Estimates, from a fitted model

For each compound: ML-estimated band gap [eV]; ML-estimated melting point [K]
Si0.25C0.75O2 = 8.3, 510
Ag3SbS4 = 1.5, 910
NaBr0.94Cl0.06 = 6.9, 990
Lu0.52Pr0.48VO4 = 3.4, 2000
Zn0.06Mn2.94O4 = 2.1, 1800
Br4GdKO12 = 4.8, 680
Na4O5W = 3.8, 1400
AlHO4Zn2 = 4.7, 1500